Machine-learning estimates, not calculations

alpha-Al2O3 (R-3c, No. 167), (Cu_i + La_Al) complex | surrogate HSE06 | binding energy for (La_Al-Cu_i) (q = +1) from La_Al (q = 0) + Cu_i (q = +1) (positive means attraction) 0.31 eV
monoclinic Ga2O3, (Zn_Ga + Nb_Ga) complex | ML-predicted HSE06 | binding energy for Fermi level at the host's own trapped hole's level (positive means attraction) -0.08 eV